Predictions of a model fitted to DFT for real and hypothetical materials

We ran ML-r2SCAN on the (001) surface of Sr6Rh (Pnma) and found that its work function is 2.5 eV.
When HfSi2O6 (C2/c) is calculated with ML-r2SCAN, the isotopically pure average lattice thermal conductivity at 300 K (r2SCAN, BTE) is 10 W m-1 K-1.